Fm-3m HfN(100) on P63/mmc InGaO3(10-12)
functional: ML-r²SCAN+rVV10 with HSE06 band edges
remark: this method failed a lab check
electron barrier: -0.4 eV

orthorhombic lutetium disilicate (Lu2Si2O7) in Pnma, orthorhombic, (010) surface, from the bulk band edges
functional: ML-r²SCAN
ionization potential: 5.6 eV

β-Al1.5In0.5O3/β-AlInSe3 on β-Al0.75In0.5Ga0.75O3(−201)
functional: an ML model of a dielectric-dependent hybrid + spin-orbit coupling
remark: this method failed a lab check
electron barrier from the first layer into the second: -1.1 eV

orthorhombic Ba2BiS5Sc in Pmmn, orthorhombic
functional: ML-r²SCAN+rVV10
hole mass: 1.0 m_e

tetragonal hafnium oxide (100) on a SrIn2P2 (0001) substrate
functional: ML-r²SCAN+rVV10 with HSE06 band edges
valence offset (film less substrate): -3.9 eV

monoclinic O6Sr5Zn in C2/m, monoclinic
functional: ML-r²SCAN
static dielectric constant: 43

monoclinic GdNbO6Sr2 (010) surface in P21/c, monoclinic, from the bulk band edges
functional: ML-HSE
ionization potential: 7.0 eV

orthorhombic BaGaNdO4 in P212121, orthorhombic, Si incorporated on the Ga sublattice (Si(Ga))
functional: ML-HSE
remark: further charges may be stable; 4f levels left out
transition level above valence band (0/-1): 4.9 eV

orthorhombic Ba2FeO5Y in Imm2, orthorhombic, Y antisite on the Ba site (Y(Ba)), in the growth that favours it most
functional: ML-r²SCAN with HSE06 band edges
remark: further charges may be stable
formation energy with Fermi level in mid gap: 0.7 eV

trigonal AgHf2 in P-3m1, trigonal
functional: ML-GGA-PBEsol
predicted band gap: 0.0 eV

CuGaTeSe in Cc, Mg on Ga's site
functional: ML-HSE
remark: further charges may be stable
transition level above valence band (0/-1): 0.0 eV

Ag3Ca deposited on a-ZrO2
functional: ML-r²SCAN
remark: a learned potential made the glass
unrelaxed work of separation: 2.0 J/m²